Sr2CaWO6 (I4/m) by ML-r2SCAN shifted to the HSE06 gap -> ordinary-ray index of refraction at a wavelength of 589 nm 2.1